Estimates, from a fitted model

compound | ML-estimated Debye temperature Θ_D [kelvins]
Y3Bi4Pt3: 192
Yb15Ta2Ni15: 202
NaCr2S3: 324
Si4Se3O14: 430
La3Ge4Pt3: 239
FeGa2.88Ge0.12: 394
K2SnCr2O8: 306